{"compound": "LaNdPa2C4", "space_group": "Cccm", "method": "ML-r2SCAN, quasi-harmonic to first order", "r²SCAN orientation-averaged coefficient of linear thermal expansion at 300 K [ppm/K]": 8.2}
{"compound": "Al2GeCl8", "space_group": "C2/m", "method": "ML-r2SCAN+rVV10", "predicted band gap [eV]": 4.23}
{"compound": "Ge13.3Ta9.9In7.5Zn3.4O65.9 glass", "method": "ML-r2SCAN+rVV10", "remark": "a learned potential made the glass", "Young's modulus (Y) [GPa]": 83}
{"compound": "BaBiBSe4", "space_group": "P21/m", "system": "neutral B vacancy defect, B-rich", "method": "ML-r2SCAN+rVV10", "ΔEf [eV]": 1.95}